Compound & Space group & Theory & Strongest infrared line [cm-1] \\
\hline
Sr$_{2}$Ni(PO$_{4}$)$_{2}$ & P2$_{1}$/c, monoclinic & ML-r2SCAN+U and HSE06 & 1024 \\